# Neural-network predictions for real and hypothetical materials

LaZn3P3 (space group Pnma), (001) surface by ML-r2SCAN+rVV10 → ionization potential 4.8 eV
Cu4I3Cl (space group I-42m), (102) face by ML-DFT (r2SCAN) → ionization potential 5.0 eV
Sc2TeSe2 (space group C2/m), (001) face by ML-DFT (r2SCAN) → ionization potential 5.7 eV
BaY2S4 (space group P-4m2), (001) face by ML-r2SCAN+rVV10 → ionization potential 6.0 eV
NaCe3GeS7 (space group P63), (10-10) face by ML-DFT (r2SCAN) → ionization potential 4.2 eV
SnGeF6 (space group R-3), (01-12) face by ML-DFT (r2SCAN) → ionization potential 8.2 eV
KInS2 (space group I-42d), (110) face by ML-DFT (r2SCAN) → ionization potential 5.3 eV
NaAsS2 (space group R-3), (21-34) face by ML-DFT (r2SCAN) → ionization potential 5.3 eV
NaSc(SO4)2 (space group C2/m), (10-1) surface by ML-DFT (r2SCAN) → ionization potential 7.9 eV
Mg2Hg3S5 (space group C2), (30-2) face by ML-DFT (r2SCAN) → ionization potential 6.2 eV
Mg2VN3 (space group Cmc21), (100) face by ML-DFT (r2SCAN) → ionization potential 4.4 eV
Ba4Au6O13 (space group Iba2), (100) face by ML-DFT (r2SCAN) → ionization potential 5.1 eV